Surrogate-model predictions

tetragonal ZrO2 in P42/nmc, no. 137, interstitial Ta (Ta_i) diffusion, q = +3 by ML-predicted DFT-r2SCAN => migration barrier 2.13 eV